# Approximate values from a learned model for materials that may not exist

C28H30MnF6O8S2 (space group P-1) was studied in ML-r2SCAN+rVV10, where its bulk modulus equals 14.2 GPa. Na2USn2S6 (space group C2/m) was studied in ML-r2SCAN+rVV10, where its bulk modulus equals 33.1 GPa. Within ML-r²SCAN, Zn10Cu5Ru3Rh2 (space group No. 164) is found to have a bulk modulus of 165 GPa. Within ML-r2SCAN+rVV10, GaP3N6 (space group No. 33) is found to have a bulk modulus of 154 GPa.